# ML estimates

glassy Hf0.64Y0.36O0.82N0.67 | ML-r2SCAN with HSE06's shift (remark: a learned potential made the glass; this method failed a lab check) | estimated Tauc gap 3.3 eV
Na2S(110) [Fm-3m] on a BiFeO3(11-20) [R3c] substrate | ML-r2SCAN+rVV10 (remark: this method failed a lab check) | interface separation energy 1.2 J m-2
SrCa3Ti4N8 (No. 166), at T = 300 K | ML-r2SCAN | isotope-pure lattice thermal conductivity (LTC) 3 W/m-K
Ag2GeS3 (No. 36), N_Ge | ML-r2SCAN with HSE06 band edges (remark: further charges may be stable) | (0/-) thermodynamic transition level above the valence band edge 0.8 eV
non-crystalline Co67B20P13 | ML-r2SCAN (remark: a learned potential made the glass) | mass density ρ_m 7.8 g/cc
Ba6RhN (C2/m), (13-2) surface | ML-r2SCAN | work function φ 2.3 eV
BaCd7Te8 (F-43m), Ba vacancy, in the growth that favours it most | ML-r2SCAN+rVV10 with HSE06 band edges (remark: further charges may be stable) | defect formation energy with E_F halfway between the VBM and CBM 1.1 eV
monolayer phosphorene on Ca2N | ML-r2SCAN+rVV10 | work of adhesion W_adh for rigid separation 1.8 J m-2
MgAl3O(01-11) (No. 156) | ML-RPBE | N adsorption energy (RPBE) -1.1 eV
KxNa1−xNbO3 (x = 0.5)/SrSnO3 heterojunction on GdScO3(001) | an ML model of a dielectric-dependent hybrid + spin-orbit coupling (remark: this method failed a lab check) | CBM of SrSnO3 relative to K0.5Na0.5NbO3 0.8 eV
Ba5Nb3O12H (No. 176) | ML-r2SCAN+rVV10 | E_f -3.1 eV atom⁻¹
MgCdZn2Se4 (No. 121) | ML-HSE06 | clamped-ion dielectric permittivity ε(∞) 5.6
SrCaHf2O6 (R-3m), temperature: 300 | ML-r2SCAN | directionally averaged lattice thermal conductivity κ_l at 300 K for a monoisotopic composition (Peierls–Boltzmann equation, r2SCAN) 4 W/m-K
Re dissolved in Cu at 750 K | ML-r2SCAN | GB segregation free energy -0.3 eV
Ru2Si on InAlAs2(001) | ML-r2SCAN | interfacial energy σ 1.1 J m-2
glassy MgO-SiO2-Al2O3-Sc2O3 (molar ratio 64.9:28.7:3.2:3.2) | an ML model of a learned potential | ρ_mass 2.9 g/cc